Values estimated by a neural network for real and hypothetical materials (not calculations):

We ran ML-DFT-r2SCAN on a GdSi/CdSe (10-10) Schottky junction and found that its interface energy per unit area is -0.93 J m-2. When ZnRuCl₆ in R-3 is calculated with ML-r2SCAN+U and HSE06, the optical dielectric constant is 4.46. When Zn substituting for In (Zn_In) in AgSn₂InTe₄ in I-42m (in the growth that favours it most) is calculated with ML-r2SCAN+rVV10 with HSE06 band edges (remark: further charges may be stable), the formation energy for EF in the middle of the band gap is -0.09 eV. When amorphous Si45Ti20Mg18Ba17 oxide is calculated with ML-r2SCAN+rVV10 (remark: a learned potential made the glass), the Young's modulus E is 72 GPa.